hafnium monosilicide on AlGaN2 (0001)
functional: ML-r²SCAN
interface energy E_int: 0.65 J/m2

VIr on c-BN(001)
functional: ML-r²SCAN
interface energy E_int: 3.72 J/m2

vanadium phosphide on silicon (111)
functional: ML-r²SCAN
interface energy E_int: 1.53 J/m2

ScGa2 on cadmium sulfide (10-10)
functional: ML-r²SCAN
interface energy E_int: -0.32 J/m2

Y3Ge5 on AlGaN2 (000-1)
functional: ML-r²SCAN
interface energy E_int: 0.84 J/m2

BaSi6 on InAlAs2(110)
functional: ML-r²SCAN
interface energy E_int: -0.35 J/m2

tantalum monoboride on gallium nitride (10-10)
functional: ML-r²SCAN
interface energy E_int: 2.29 J/m2

yttrium dihydride on zinc oxide (000-1)
functional: ML-r²SCAN
interface energy E_int: -4.97 J/m2